Predictions of a model fitted to DFT for possibly hypothetical materials (not simulated directly)

- Pd<sub>8</sub>GaAs<sub>2</sub> in Cm: ML-r2SCAN plasma frequency ω<sub>p</sub> 3.63 eV
- YBi<sub>7</sub>S<sub>12</sub> in P2<sub>1</sub>/m, Bi vacancy diffusion, ion charge: 1, path: the easiest: ML-r2SCAN+rVV10 on a learned potential's paths diffusion barrier 1.28 eV
- BePbW<sub>2</sub>O<sub>9</sub> in P1, O-site vacancy: ML-DD-RSH-CAM (remark: further charges may be stable) (1+/0) charge transition level above the VBM 3.40 eV
- PrFeTi4 in P-6m2, (0001) surface: ML-r2SCAN work function Φ 2.71 eV
- Ga<sub>0.375</sub>Al<sub>0.625</sub>As/Ga<sub>0.375</sub>In<sub>0.625</sub>P heterojunction grown on InP(001): ML-HSE06 + SOC (remark: this method failed a lab check) conduction band offset (In<sub>0.625</sub>Ga<sub>0.375</sub>P relative to Al<sub>0.625</sub>Ga<sub>0.375</sub>As) -0.33 eV
- lanthanum in P6<sub>3</sub>/mmc, Pd at infinite dilution: ML-r2SCAN solution energy relative to the elemental solute -0.85 eV
- amorphous 44TiO<sub>2</sub>-37SiO<sub>2</sub>-19MgO (mol%): an ML model of a learned potential mass per unit volume 3.20 g/cm³
- CaLa<sub>2</sub>Te<sub>4</sub> in I-42d: ML-HSE06 predicted VBM–CBM gap 1.84 eV